Hint: Zn0.986Te0.6946Se0.0604P0.259 has an ML-estimated Debye temperature θ_D of 267 kelvins.
The ML-estimated H_V of ZrN12 is 0.84 GPa.
At 300 K, HoPdGe2 has an ML-estimated highest zone-center phonon frequency of 250 cm^-1.
In addition, the ML-estimated static dielectric constant of Cd3MoP2Pb3O14 is 18.0.